Source of all values: a machine-learned model estimating the named method's output, not calculations or measurements. Some random noise has been added.

For a system consisting of the manganese interstitial at the interface of Si(110) with an overlayer of Rh2Sb (relaxed from COD 7222905) (remark: an idealized interface), the ML-estimated DFT (r2SCAN) interfacial segregation energy is -1.9 eV.
If you need the binding energy (positive if they attract) (between neutral defects) for a nearest-neighbor As_Ge–Ta_i pair in zincblende Si0.5Ge0.5 (F-43m, cubic, ordered alloy), ML-estimated hybrid DFT (HSE06) gives 0.25 eV.
Within the ML-estimated DFT (r2SCAN) approximation, the segregation energy (minimum dopant energy over interface sites minus its energy within the semiconductor) for one nickel atom in an interstitial position sitting between the Nb film and the Si(110) surface (remark: an idealized interface) takes the value -2.4 eV.
The ML-estimated hybrid DFT (HSE06) number for the pair binding energy (isolated defects minus complex) for neutral defects of As on O's site next to interstitial Ta in ceria (CeO2) (Fm-3m) is about 1.9 eV.
Property: film-substrate work of separation (including relaxation, with the impurity remaining on the surface where it is more stable); system: an overlayer of Au(001) on MgGa2O4(001) with sulfur impurities at 1.3e15 cm⁻² at the buried interface (remark: not checked against measurements); ML-estimated DFT (r2SCAN) value: 0.1 J m-2.
This section concerns a tin–tantalum defect pair (Sn_Ge–Ta_Ge) in zinc-blende Si0.5Ge0.5 (compositionally ordered alloy), whose binding energy (isolated defects minus complex) for neutral pair from neutral constituents in ML-estimated hybrid DFT (HSE06) is about 0.4 eV.
ML-estimated DFT (r2SCAN) puts the segregation energy per atom (most stable interface position minus a position inside the semiconductor) for the S_i defect at the plane of contact between TiPdGe and SiGe(001) (remark: an idealized interface) at -3.4 eV.
